Estimates, from a fitted model

# ML-estimated ionization energy [eV]; ML-estimated bulk modulus [gigapascals]; ML-estimated Debye temperature [K]; ML-estimated average volume per atom [Å³]; ML-estimated tensile modulus [GPa]
NiWSe3, 5.50 52 220 19.02 78
RbCuSeF, 4.08 27.5 190 22.4 34
Sr₂Ge₄Se₇, 5.59 34.2 210 26.8 45
YIn₃Se₃I₆, 6.19 17.2 130 36.7 22
CuBiSe₂, 5.86 49.9 180 24.3 50
K₃Sb₂I₉, 5.93 12.6 120 43.7 16
Re₂Te₃Cl₁₄, 6.78 12.7 140 27.8 19
MgCd2Te3, 6.14 39.5 170 33.2 36